Calculated results with some random noise added

alpha-aluminum(III) oxide in R-3c, complex formed by H in an interstitial position and H in an interstitial position (H_i–H_i) by approximate HSE -> complex binding energy for H_i′ + H_i^{•} -> (H_i–H_i)^{×} (positive means attraction) 3.06 eV
alpha-quartz silicon(IV) oxide in P3_221, complex formed by Si-site Ge and a Si monovacancy (Ge_Si–V_Si) by approximate HSE (remark: a lower state of Ge_Si–v_Si(+1) may be missing; Ge_Si–v_Si can rearrange into a lower defect) -> complex binding energy for Ge_Si^{×} + V_Si^{×} + h⁺ -> (Ge_Si–V_Si)^{•} (positive means attraction) 1.8 eV